Calculated results with some random noise added

1. gallium nitride, oxygen diffusing interstitially, neutral charge state: approximate r2SCAN migration barrier (within the (0 0 1) plane) 1.71 eV
2. 4H-silicon carbide (space group P6_3mc), ruthenium diffusing interstitially, neutral charge state: approximate r2SCAN migration barrier (within the (0 0 1) plane) 1.95 eV
3. diamond-cubic carbon (space group Fd-3m), silver diffusing interstitially, 1+ charge state: approximate r2SCAN migration barrier (in all three dimensions) 4.18 eV